Machine-learning estimates, not calculations

3C-SiC [No. 216], pair made of Si-site Pt and a Cu interstitial defect (Pt_Si–Cu_i) by ML-estimated hybrid DFT (HSE06) → binding energy (positive if they attract) (Pt_Si(-2) + Cu_i(+1) → Pt_Si–Cu_i(-1)) 1.71 eV